Q: What does ML-r²SCAN give for SrRh2O4 (space group Fd-3m)?
A: The widest gap in the phonon density of states is 29 cm⁻¹.

Q: What does ML-r²SCAN give for Y2GaScS6 (space group P21/c)?
A: The widest gap in the phonon density of states is 1 cm⁻¹.